# Predictions of a model fitted to DFT for known or invented materials (not calculations)

formula	symmetry	functional	result
Sc2Rh3Ge5	Cmc21	ML-r²SCAN	v_m 2.91 km s⁻¹
Co4IrNi8	P2_1, no. 4	ML-r²SCAN	spontaneous magnetization 1.173 T
InSbSe3	Pnma, no. 62	ML-r2SCAN+rVV10	largest gap in the vibrational density of states (VDOS) 0 1/cm
BaGe3HfS9Sr	I4mm, no. 107	ML-r2SCAN+rVV10 shifted to the HSE06 gap	refractive index at 589 nm 2.55